* Ga(010) on BaO-ended BaSnO3(001) (cubic perovskite structure): ML-r²SCAN+rVV10 (remark: this method failed a lab check) separation work 0.82 J/m²
* Y2AgGa2 [C2/m, No. 12]: ML-DFT-r2SCAN formation enthalpy -0.62 eV/atom
* KTlO2 [R-3m, No. 166], interstitial H: ML-r²SCAN with HSE06 band edges (remark: further charges may be stable) E(+1/0) - E_VBM 2.06 eV
* La5NiS4 [I4/m, No. 87]: ML-DFT-r2SCAN estimated band gap 0.00 eV
* YZnAsO [R-3m, No. 166], N on the O site: ML-r²SCAN with HSE06 band edges (remark: further charges may be stable) E(0/-1) - E_VBM 0.00 eV
* AlP1−xSbx (x = 0.8125)/CdS1−xSex (x = 0.5625) heterojunction (substrate: GaSb(001)): ML-HSE06 with spin–orbit coupling (remark: this method failed a lab check) conduction band discontinuity ΔEc (positive if higher in CdS0.4375Se0.5625) -0.98 eV
* amorphous 65.9SiO2·22Nb2O5·12.2TiO2: ML-r²SCAN+rVV10 (remark: a learned potential made the glass) E 61 GPa
* LaCu(SO4)2 [P-3m1]: ML-DFT-r2SCAN (remark: without LO-TO splitting) highest Γ-point phonon frequency 1216 cm-1
* (001)-oriented Rb3Y3Be2HgSe9 surface [Pm, No. 6]: ML-r²SCAN+rVV10 surface energy 0.41 J/m²
* SrMgP3O2N5 [P21/c, No. 14], N on the O site: ML-DFT-HSE06 (remark: further charges may be stable) E(0/-1) - E_VBM 1.05 eV
* Ir(111) on TaN-ended Ta2N(10−11) (ε-Fe2N structure): ML-r²SCAN+rVV10 (remark: this method failed a lab check) separation work 3.78 J/m²
* a-Ga10As9P4Se77: ML-r²SCAN with HSE06's shift (remark: a learned potential made the glass; this method failed a lab check) estimated Eg (Tauc) 1.42 eV
* AgTa4Sb2 [I4/mmm]: ML-r²SCAN+rVV10 formation enthalpy -0.05 eV/atom
* (110)-oriented Ni3Sb4O6F6 surface [I-43m, No. 217], from the bulk band edges: ML-DFT-HSE06 ionization energy 7.03 eV
* Ba3Mo2O6N2 [R-3m]: ML-DFT-HSE06 estimated band gap 4.47 eV
* phenakite (beryllium silicate), neutral O vacancy, O-rich: ML-DFT-r2SCAN E_form 6.84 eV